Estimated by a model fitted to DFT

Task: estimate the surrogate HSE result for a complex of nitrogen substituting for carbon and gallium substituting for carbon in 4H-silicon carbide.
Answer: binding energy of the complex (Ga_C^0 + N_C^+1 → (Ga_C–N_C)^+1, energy released on pairing) 0.37 eV

Task: estimate the estimated HSE result for Ga on Hf's site next to Ge on Zr's site in HfZrO4 (Pc) (an ordered alloy).
Answer: binding energy of the complex (Ga_Hf^-1 + Ge_Zr^0 → (Ga_Hf–Ge_Zr)^-1, energy released on pairing) 0.3 eV

Task: estimate the ML-estimated HSE result for a complex of tellurium substituting for oxygen and nitrogen substituting for oxygen in theta-alumina.
Answer: binding energy of the complex (neutral pair from neutral constituents, energy released on pairing) 0.64 eV

Task: estimate the estimated HSE result for C on Si's site next to interstitial Cr in zinc-blende SiGe (F-43m) (an ordered alloy) (remark: shallow levels aren't counted).
Answer: (+1/0) charge transition level above the VBM 0.69 eV

Task: estimate the estimated HSE result for a complex of interstitial cobalt and aluminum substituting for titanium in rutile titanium dioxide (remark: shallow levels aren't counted).
Answer: (+2/+1) charge transition level above the VBM 1.04 eV

Task: estimate the estimated HSE result for a complex of sulfur substituting for phosphorus and indium substituting for gallium in zinc-blende gallium phosphide (F-43m).
Answer: binding energy of the complex (In_Ga^0 + S_P^+1 → (In_Ga–S_P)^+1, energy released on pairing) 0.1 eV

Q: What does estimated HSE give for a complex of selenium substituting for oxygen and hafnium substituting for zirconium in monoclinic zirconia?
A: The binding energy of the complex (Hf_Zr^0 + Se_O^+4 → (Hf_Zr–Se_O)^+4, energy released on pairing) is 0.05 eV.

Task: estimate the surrogate r²SCAN result for interstitial lanthanum (La_i) diffusion in CdTe (cadmium telluride) (F-43m) (zinc-blende, 1+ charge state).
Answer: migration barrier 1.07 eV

Task: estimate the ML-r²SCAN result for arsenic-vacancy-assisted migration of arsenic-site fluorine in AlAs (aluminum arsenide) (F-43m) (zinc-blende, 3+ charge state).
Answer: migration barrier 2.38 eV

Q: What does ML-HSE give for a complex of germanium substituting for titanium and iron substituting for titanium in antiferrodistortive strontium titanate?
A: The binding energy of the complex (Fe_Ti^-1 + Ge_Ti^0 → (Fe_Ti–Ge_Ti)^-1, energy released on pairing) is -0.08 eV.

Q: What does surrogate HSE give for a complex of silicon substituting for oxygen and beryllium substituting for hafnium in monoclinic hafnium oxide?
A: The binding energy of the complex (Be_Hf^-2 + Si_O^-1 → (Be_Hf–Si_O)^-3, energy released on pairing) is 0.99 eV.

Task: estimate the surrogate r²SCAN result for silicon-vacancy-assisted migration of silicon-site tellurium in TiSi2 (titanium disilicide) (Fddd) (C54).
Answer: migration barrier 1.15 eV

Q: What does surrogate HSE give for Ge on C's site next to interstitial Cu in C (Fd-3m)?
A: The binding energy of the complex (E_F = E_v + E_g/2, energy released on pairing) is -0.01 eV.

Task: estimate the ML-predicted HSE result for a complex of calcium substituting for silicon and carbon substituting for nitrogen in β-silicon nitride.
Answer: binding energy of the complex (C_N^0 + Ca_Si^-2 → (C_N–Ca_Si)^-2, energy released on pairing) -0.13 eV

Q: What does surrogate HSE give for a complex of interstitial chromium and gallium substituting for fluorine in fluorite calcium fluoride (remark: shallow levels aren't counted)?
A: The (+7/+6) charge transition level above the VBM is 1.41 eV.

Q: What does ML-estimated r²SCAN give for zirconium-vacancy-assisted migration of zirconium-site sulfur in ZrN (zirconium nitride) (Fm-3m) (rock-salt)?
A: The migration barrier is 3.34 eV.

Q: What does ML-HSE give for C migration by the vacancy mechanism in GaAs (F-43m) (zinc-blende, on Ga's site, paired with a vacancy of Ga, charge -2)?
A: The migration barrier is 2.94 eV.

Q: What does ML-HSE give for a complex of interstitial sodium and interstitial nitrogen in wurtzite zinc oxide (P63mc) (remark: shallow levels aren't counted)?
A: The (+1/0) charge transition level above the VBM is 1.13 eV.

Q: What does estimated HSE give for Ga on W's site next to interstitial Co in 2H-WS2 (P63/mmc) (remark: shallow levels aren't counted)?
A: The (0/-1) charge transition level above the VBM is 0.14 eV.

Q: What does estimated HSE give for Ge on In's site next to a vacancy of As in CuAu-I ordered InGaAs2 (P-4m2) (an ordered alloy)?
A: The binding energy of the complex (Ge_In^+1 + V_As^+1 + 2 e⁻ → (Ge_In–V_As)^0, energy released on pairing) is -0.05 eV.

Q: What does ML-r²SCAN give for interstitial palladium (Pd_i) diffusion in SnO2 (tin dioxide) (P42/mnm) (rutile, 4+ charge state)?
A: The migration barrier is 1.65 eV.

Q: What does surrogate HSE give for a complex of phosphorus substituting for nitrogen and arsenic substituting for boron in zinc-blende boron nitride (remark: shallow levels aren't counted)?
A: The (0/-2) charge transition level below the CBM is 0.31 eV.

Task: estimate the ML-predicted HSE result for a complex of interstitial nitrogen and interstitial hydrogen in rhombohedral perovskite lanthanum aluminate.
Answer: binding energy of the complex (H_i^+1 + N_i^+2 → (H_i–N_i)^+3, energy released on pairing) 0.06 eV

Q: What does ML-estimated HSE give for a complex of molybdenum substituting for silicon and fluorine substituting for nitrogen in sinoite (disilicon dinitride oxide) (remark: shallow levels aren't counted)?
A: The (-1/-2) charge transition level above the VBM is 5.34 eV.